Machine-learning estimates, not calculations

crystal; method; remark; work of separation [J/m²]
ZrB2(10-11) deposited on PbS(100); ML-r²SCAN+rVV10; this method failed a lab check: work of separation; 1.77
Fe4N(110) deposited on Ru2Si(010); ML-r²SCAN+rVV10; -; 4.56